ML-r²SCAN with hybrid band edges predicts that an a-Zr₀.₉Nb₀.₁O₂.₀₅ gate dielectric on gallium nitride (remark: a learned potential made the glass; this method failed a lab check) has a conduction band discontinuity ΔEc (positive if higher in Zr₀.₉Nb₀.₁O₂.₀₅) of 1.13 eV.
ML-r²SCAN with hybrid band edges predicts that an a-Al₀.₅Si₀.₅O₀.₇N₀.₇ gate dielectric on InGaAs₂ (remark: a learned potential made the glass; this method failed a lab check) has a conduction band discontinuity ΔEc (positive if higher in Al₀.₅Si₀.₅O₀.₇N₀.₇) of 3.18 eV.
ML-r²SCAN with hybrid band edges gives an a-Ca₀.₈Si₀.₂O₁.₂ gate dielectric on single-layer molybdenum disulfide (remark: a learned potential made the glass; this method failed a lab check) a conduction band discontinuity ΔEc (positive if higher in Ca₀.₈Si₀.₂O₁.₂) of 3.44 eV.
ML-r²SCAN with hybrid band edges predicts that an a-Zr₀.₇Hf₀.₃O₂ gate dielectric on indium phosphide (remark: a learned potential made the glass; this method failed a lab check) has a conduction band discontinuity ΔEc (positive if higher in Zr₀.₇Hf₀.₃O₂) of 2.21 eV.